Formula	Space group	Case	Method	Remark	(-/0) defect level above the top of the valence band [eV]
TmRbO2	R-3m	substitutional Mg on the Tm site (MgTm)	ML-DFT-HSE06	further charges may be stable; 4f levels left out	0.77
AgKS	Pnma	K vacancy (VK)	ML-r²SCAN+rVV10 with HSE06 band edges	further charges may be stable	0.70
Ga2AgAsSe2	I-4m2	substitutional Sc on the As site (ScAs)	ML-r²SCAN+rVV10 with HSE06 band edges	further charges may be stable	0.41
BeSiAs2	I-42d	substitutional Al on the Si site (AlSi)	ML-DFT-HSE06	further charges may be stable	0.06